# Machine-learning estimates (not calculations)

We ran ML-r²SCAN+rVV10 on Bi2Se3 monolayer contacted by Cr(110) and found that its unrelaxed work of separation W_sep is 5.02 J/m².

We ran ML-r²SCAN+rVV10 on ZrS2 monolayer contacted by ZrSiTe and found that its unrelaxed work of separation W_sep is 0.26 J/m².

We ran ML-r²SCAN+rVV10 on PdSe2 monolayer contacted by HfN(100) and found that its unrelaxed work of separation W_sep is 3.71 J/m².

We ran ML-r²SCAN+rVV10 on α-In2Se3 monolayer (tetrahedral In down) contacted by IrO2(110) and found that its unrelaxed work of separation W_sep is 1.08 J/m².